All values below are estimates from a machine-learned model of what the named method would give, not calculations or measurements. Some random noise has been added.

Applied to sulfur at a site normally held by Ge at an interface site in the Zr$_{2}$Si/Ge(111) stack (remark: an idealized interface), surrogate r2SCAN gives the interfacial segregation energy as about -3.6 eV.
What does surrogate r2SCAN give for the bulk-to-interface transfer energy (dopant energy at the best interface site minus that in the semiconductor) of one nitrogen atom in an interstitial position at the boundary between SiGe(100) and a film of LaSi$_{2}$ (ThSi2 type) (remark: an idealized interface)? -2.52 eV.
[surrogate r2SCAN] The segregation energy (best interface site versus semiconductor bulk, negative values favour pile-up) for the GdSi/SiGe(110) heterointerface hosting selenium occupying one Si site (remark: an idealized interface) is about -4.19 eV.
According to surrogate r2SCAN, the solute segregation energy (energy with the dopant at its preferred interface site less that with it in the semiconductor) for a single gallium atom replacing Si located at the SiGe(100)/MnSi boundary (remark: an idealized interface) equals about -0.18 eV.
The surrogate r2SCAN number for the segregation energy of selenium substituting for Si at the interface of YIn$_{3}$ on Si(110) (remark: an idealized interface) is -2.83 eV.
For an interstitial niobium atom at the plane of contact between amorphous Zr$_{0.9}$Y$_{0.1}$O$_{1.95}$ and Si(100) (remark: an idealized interface; a learned potential made the glass), the segregation energy at the surrogate r2SCAN level of theory is about 0.3 eV.
When a single lithium interstitial placed at the amorphous ZrO$_{1.71}$N$_{0.19}$-on-SiGe$_{3}$(001) interface (remark: an idealized interface; a learned potential made the glass) is treated with surrogate r2SCAN, the segregation energy per atom (most stable interface position minus a position inside the semiconductor) is -2.1 eV.
Here the interfacial segregation energy for one copper atom in an interstitial position at the interface that Si(111) forms with Pd (remark: an idealized interface) is given by surrogate r2SCAN as about -1.55 eV.
Our surrogate r2SCAN estimate of the segregation energy (negative when the best interface site is more stable than a site inside the semiconductor) for boron on the Si sublattice at the Si(100) face beneath a layer of Pt$_{3}$Pb (remark: an idealized interface) is about -0.38 eV.
Surrogate r2SCAN | an extra silver atom between lattice sites at the interface that Si(110) forms with V$_{3}$Ge (remark: an idealized interface) | segregation energy | -2.51 eV
For an extra chromium atom between lattice sites at the interface that Si(100) forms with amorphous Ta$_{0.9}$Nb$_{0.1}$O$_{2.5}$ (remark: an idealized interface; a learned potential made the glass), the bulk-to-interface transfer energy (dopant energy at the best interface site minus that in the semiconductor) expected from surrogate r2SCAN is -0.09 eV.
Surrogate r2SCAN predicts the interfacial segregation energy for a single hydrogen interstitial at the interface of Hf on Si(100) (remark: an idealized interface) to be about -1.68 eV.
The surrogate r2SCAN prediction for the segregation energy (negative when the best interface site is more stable than a site inside the semiconductor) of the C_i defect located at the Si(100)/W (bcc) boundary (remark: an idealized interface) is -3.17 eV.
The surrogate r2SCAN number for the dopant segregation energy (best interface site relative to the semiconductor interior, negative if the interface is preferred) of SrSi on Si(110) with one copper atom in an interstitial position at the interface (remark: an idealized interface) is about -1.5 eV.
For one bismuth atom in place of a host Si atom at the interface of Hf$_{3}$Si$_{2}$ on Si(100) (remark: an idealized interface), the surrogate r2SCAN interfacial segregation energy (energy at the preferred interface site, taking the semiconductor interior as zero) is -1.2 eV.
